# Approximate values from a learned model for possibly hypothetical materials (not calculations)

Ca4Cu3Ga12Zn [I4mm, No. 107] was studied in ML-r²SCAN, where its bulk modulus under hydrostatic loading equals 68 GPa.

Within ML-r²SCAN, AsCa2Cu4GePd2 [Imm2, No. 44] is found to have a bulk modulus under hydrostatic loading of 93 GPa.

Al2CoIr [P4/mmm, No. 123] was studied in ML-r²SCAN, where its bulk modulus under hydrostatic loading equals 212 GPa.

Within ML-r²SCAN, MgCuSiAs [P4/nmm] is found to have a bulk modulus under hydrostatic loading of 78 GPa.

Within ML-r²SCAN, AuRh6Sc5 [Immm, No. 71] is found to have a bulk modulus under hydrostatic loading of 158 GPa.

Within ML-r²SCAN, SiSn2Zn6 [Immm, No. 71] is found to have a bulk modulus under hydrostatic loading of 63 GPa.

Within ML-r²SCAN, ordered Ba6Al4.5Ga1.5PtAu2 [R-3m, No. 166] is found to have a bulk modulus under hydrostatic loading of 35 GPa.

Within ML-r²SCAN, Cu2RhSe4 [P2/m, No. 10] is found to have a bulk modulus under hydrostatic loading of 75 GPa.

Cu4I2La5P4Rh4 [I4/mmm, No. 139] was studied in ML-r²SCAN, where its bulk modulus under hydrostatic loading equals 78 GPa.

Within ML-r²SCAN, SiCuB [Cmcm] is found to have a bulk modulus under hydrostatic loading of 145 GPa.

Within ML-r²SCAN, N2W [P21/c, No. 14] is found to have a bulk modulus under hydrostatic loading of 307 GPa.

Within ML-r²SCAN, Al9Ni6SnTb2 [P6/mmm, No. 191] is found to have a bulk modulus under hydrostatic loading of 124 GPa.

BeF4KNa [P63, No. 173] was studied in ML-r²SCAN, where its bulk modulus under hydrostatic loading equals 37 GPa.

Within ML-r²SCAN, La6NiY8 [R-3, No. 148] is found to have a bulk modulus under hydrostatic loading of 30 GPa.

Within ML-r²SCAN, Mn4Fe15Cu4W12Au [R-3m] is found to have a bulk modulus under hydrostatic loading of 203 GPa.

Al2PtRh [P4/mmm, No. 123] was studied in ML-r²SCAN, where its bulk modulus under hydrostatic loading equals 210 GPa.

Within ML-r²SCAN, Ca2MgCo3Sn4 [P-4m2] is found to have a bulk modulus under hydrostatic loading of 63 GPa.

Zr2Zn3Ni3Rh7Au6 [R-3m] was studied in ML-r²SCAN, where its bulk modulus under hydrostatic loading equals 181 GPa.

Cu4Si4Sr5 [I4/m, No. 87] was studied in ML-r²SCAN, where its bulk modulus under hydrostatic loading equals 50 GPa.

Within ML-r2SCAN+rVV10, C18H18Eu2N2O22 [P-1, No. 2] is found to have a bulk modulus under hydrostatic loading of 23 GPa.

ZrRuScN [P4/nmm] was studied in ML-r²SCAN, where its bulk modulus under hydrostatic loading equals 193 GPa.

Within ML-r²SCAN, Ge3O4Pb [Pm, No. 6] is found to have a bulk modulus under hydrostatic loading of 29 GPa.

Ca2P4Ru [P21/c, No. 14] was studied in ML-r²SCAN, where its bulk modulus under hydrostatic loading equals 84 GPa.

B2Pd2Sr [I4/mmm, No. 139] was studied in ML-r²SCAN, where its bulk modulus under hydrostatic loading equals 98 GPa.

PdAg5Cu2 [Cm] was studied in ML-r²SCAN, where its bulk modulus under hydrostatic loading equals 121 GPa.

Within ML-r2SCAN+U, SiGeWO6 [C2/c] is found to have a bulk modulus under hydrostatic loading of 228 GPa.

Ti2BiSb4S10 [P42/mcm] was studied in ML-r²SCAN, where its bulk modulus under hydrostatic loading equals 33 GPa.

Within ML-r²SCAN, Ga3Ni4Rh8Zn [R3m, No. 160] is found to have a bulk modulus under hydrostatic loading of 221 GPa.

Within ML-r2SCAN+rVV10, O8Te9 [R-3m, No. 166] is found to have a bulk modulus under hydrostatic loading of 29 GPa.

Within ML-r2SCAN+U, O10P3Pb2 [P21/m, No. 11] is found to have a bulk modulus under hydrostatic loading of 52 GPa.

Sr3Mg2O5 [Immm] was studied in ML-r2SCAN+U, where its bulk modulus under hydrostatic loading equals 103 GPa.

Within ML-r2SCAN+rVV10, Ag4BiSb3Y2 [P-4m2, No. 115] is found to have a bulk modulus under hydrostatic loading of 74 GPa.